Estimated by a model fitted to DFT

The complex formed by a native O interstitial and a Zn dopant on an Al site (O_i–Zn_Al) in α-aluminum oxide (space group R-3c) was studied in ML-estimated HSE (remark: shallow levels aren't counted), where its donor level (+/0) above E_v equals 0.84 eV.
Within ML-predicted HSE, the complex formed by a P dopant on an O site and a Ni dopant on a Hf site (P_O–Ni_Hf) in zircon-type hafnium silicate (remark: shallow levels aren't counted) is found to have a transition level (6+/5+) above E_v of 0.08 eV.
The complex formed by a native N interstitial and Cr at an interstitial site (N_i–Cr_i) in wurtzite aluminum nitride was studied in estimated HSE, where its association energy (positive if bound) for Cr_i^- + N_i^- ⇌ (Cr_i-N_i)^2- equals 2.08 eV.
The complex formed by a native C interstitial and a Mn dopant on a Si site (C_i–Mn_Si) in 4H-silicon carbide (space group P63mc) was studied in ML-predicted HSE, where its association energy (positive if bound) for Mn_Si^0 + C_i^+ ⇌ (Mn_Si-C_i)^+ equals 2.17 eV.
The complex formed by vanadium at an interstitial site and a N dopant on a Sb site in zinc-blende gallium antimonide (space group F-43m) was studied in ML-HSE (remark: shallow levels aren't counted), where its acceptor level (0/-) above E_v equals 0.66 eV.
Within ML-predicted HSE, the complex formed by a Sn dopant on an Al site and a Mg dopant on an Al site (Sn_Al–Mg_Al) in rhombohedral LAO (space group R-3c) (remark: shallow levels aren't counted) is found to have a donor level (+/0) above E_v of 0.19 eV.
The complex formed by a Mo dopant on a B site and a F dopant on an As site (Mo_B–F_As) in cubic boron arsenide (space group F-43m) was studied in ML-HSE (remark: shallow levels aren't counted), where its donor level (+/0) above E_v equals 1.09 eV.
Within ML-HSE, La on Zr's site next to a vacancy of Zr in monoclinic ZrO2 (space group P21/c) is found to have an association energy (positive if bound) for La_Zr^0 + V_Zr^0 ⇌ (La_Zr-V_Zr)^0 of 1.32 eV.
Within ML-predicted HSE, interstitial Be next to interstitial N in monoclinic HfO2 (space group P21/c) is found to have an association energy (positive if bound) for Fermi level at the host's own trapped hole's level of -0.83 eV.
Within ML-estimated r²SCAN, diffusion of the N_O-V_O complex in hexagonal zinc oxide (ZnO) (space group P63mc) (wurtzite, singly negative) is found to have a migration barrier of 2.64 eV.
Within ML-HSE, Ti on La's site next to interstitial O in hexagonal La2O3 (space group P-3m1) is found to have an association energy (positive if bound) for Ti_La^- + O_i^2- ⇌ (Ti_La-O_i)^3- of 0.45 eV.
Within estimated HSE, the complex formed by an O dopant on an As site and a Cl dopant on an As site (O_As–Cl_As) in ZB gallium arsenide is found to have an association energy (positive if bound) for Cl_As^+ + O_As^- ⇌ (Cl_As-O_As)^0 of 0.95 eV.